These calculated values have been blurred a little, so none is exact.

Evaluating the work of separation for I41md NbP(101) on Imma BaAg2(011) with approximate r2SCAN+rVV10 gives 2.12 J/m².
Method: approximate r2SCAN; property: ΔE_seg (Al0.25Ga0.75N bulk → interface); structure: Si in place of Al or Ga at the interface of Al0.25Ga0.75N on GaN(0001) (0.95×10¹⁴ per cm²); value: -0.1 eV.
The approximate r2SCAN+rVV10 with HSE06 band edges value of the conduction band offset ΔE_c (positive if lower in CdP2) for α-CdP2(010) covered by cubic PbTe(100) is -1.7 eV.
The approximate r2SCAN result for the 2D migration barrier in the (0 0 1) plane of indium hopping between interstitial positions in WSe2 (P63/mmc, bulk 2H, charge state +1) (remark: r2SCAN's barrier changed by -0.24 eV from the smaller supercell to the larger, so it may not be converged in the cell's size) is about 1.26 eV.
Based on approximate r2SCAN, the migration barrier in all three dimensions for germanium hopping between interstitial positions in Y2O3 (Ia-3, bixbyite, charge state +4) is estimated at about 2.11 eV.
The approximate r2SCAN value of the ideal work of separation with unrelaxed surfaces for a Pd3Mn electrode on amorphous Al2O3 (remark: a learned potential made the glass) is 0.96 J/m².
Turning to a magnesium–magnesium defect pair (Mg_Ga–Mg_Ga) in beta-Ga2O3, the approximate HSE06 ε(−/2−) − E_v amounts to about 1.42 eV.
Approximate r2SCAN+rVV10 with HSE06 band edges conduction band offset ΔE_c (positive if lower in BaAgP) for hexagonal BaAgP(0001) covered by cubic C(111): about 2.0 eV.
Here the energy of segregation per defect for a Σ27(115) cobalt grain boundary with silicon replacing the host atom at the crowded site is given by approximate r2SCAN (VASP, cutoff ev: 450, grain ang: 13, mesh ang: 32, relaxed ang: 9) as -0.38 eV.
Result for Al0.125Ga0.875N/GaN on ZnO(0001) (remark: this method failed a lab check: barrier for holes), approximate HSE06 with spin–orbit coupling level, valence band offset ΔE_v (positive if lower in GaN): 0.15 eV.
The entry for C on O's site next to interstitial H in HfO2 (Pca21) records the approximate HSE06 ε(−/3−) − E_v as about 4.80 eV.
For a tin atom occupying a hafnium lattice site (Sn_Hf) in baddeleyite-type HfO2, approximate HSE06 gives the metastable E_c − ε(0/−) as 1.3 eV.
The table lists the approximate HSE06 E_bind for neutral defects (positive means attraction) for a vacancy–germanium defect pair (V_Al–Ge_Al) in wurtzite AlN (P63mc) (remark: v_Al can rearrange into a lower defect) as about 4.25 eV.
The ΔE_seg (GaN bulk → interface) obtained with approximate r2SCAN for Sn substituting for Al or Ga at the AlN/GaN(0001) interface (2.85 × 10¹⁴ atoms per square centimeter) is about 0.2 eV.
[approximate HSE06] The energy of the highest-lying transition state in which the impurity atom moves for vacancy-mediated sulfur diffusion on the nitrogen sublattice in Si2N2O (Cmc21, orthorhombic, charge state +2) (remark: At the highest saddle the closed shell isn't the lowest electronic state) is 3.45 eV.
